At the ML-r2SCAN level, Y₃FeCo₆Ni₂ (space group R3̄m) shows a plasma frequency ω_p of 3.04 eV.
According to ML-r2SCAN, ZrPtB₄ (space group P6/mmm) has a plasma frequency ω_p of 4.83 eV.
At the ML-r2SCAN+rVV10 level, K2In2BiSb (space group Cm) shows a plasma frequency ω_p of 0.62 eV.
According to ML-r2SCAN, RbC₈ (rubidium graphite) (space group P6/mmm) has a plasma frequency ω_p of 4.42 eV.
According to ML-r2SCAN+rVV10, Rb₆OI₃ (space group R3̄c) has a plasma frequency ω_p of 0.64 eV.
At the ML-r2SCAN level, BaMg₃GaHg₁₁Pt₁₂ (space group P2/m) shows a plasma frequency ω_p of 4.36 eV.
At the ML-r2SCAN level, La₂Pd₂Ag₃ (space group C2/m) shows a plasma frequency ω_p of 3.58 eV.
According to ML-r2SCAN, NaLi₃N (space group Fd3̄m) has a plasma frequency ω_p of 3.87 eV.
According to ML-r2SCAN, Ba₂Pd₄AgIn₃ (space group P4̄m2) has a plasma frequency ω_p of 4.24 eV.
According to ML-r2SCAN, Pd₅Mg₇ (space group P4/nmm) has a plasma frequency ω_p of 5.88 eV.
At the ML-r2SCAN level, Sc₃Rh₄P₄ (space group Immm) shows a plasma frequency ω_p of 2.83 eV.
At the ML-r2SCAN level, LaMnRuP2 (space group I-4m2) shows a plasma frequency ω_p of 2.59 eV.
According to ML-r2SCAN, from the Fermi surface, HfCu₄Zn₄ (space group I4/mmm) has a directionally averaged Drude plasma energy of 5.47 eV.
At the ML-r2SCAN level, Hf₅Ti₆Sn (space group Cmmm) shows a plasma frequency ω_p of 2.10 eV.
According to ML-r2SCAN, TaRh₈Ir₂ (space group P1̄) has a plasma frequency ω_p of 4.35 eV.
At the ML-r2SCAN level, V₄FeRu (space group P4/mmm) shows a plasma frequency ω_p of 4.11 eV.
According to ML-r2SCAN, Ag₂Zn₈Al₃ (space group P2/m) has a plasma frequency ω_p of 6.31 eV.
According to ML-r2SCAN, Ca₃NiZn (space group C2/m) has a plasma frequency ω_p of 3.04 eV.
At the ML-r2SCAN level, Mg7AlCuBi2Ir2 (space group Pm) shows a plasma frequency ω_p of 3.48 eV.
At the ML-r2SCAN level, Zr2Ga12P7 (space group P-6) shows a plasma frequency ω_p of 2.30 eV.
At the ML-r2SCAN level, Y₂Pt₃Ge (space group P2₁2₁2) shows a plasma frequency ω_p of 2.71 eV.
According to ML-r2SCAN, W₃Pd₃C (space group Fd3̄m) has a plasma frequency ω_p of 2.76 eV.
At the ML-r2SCAN level, Sr₃Hf₂Pt₃ (space group P6₃/mcm) shows a plasma frequency ω_p of 2.39 eV.
According to ML-r2SCAN, BaMg3Pd (space group Pm-3m) has a plasma frequency ω_p of 3.68 eV.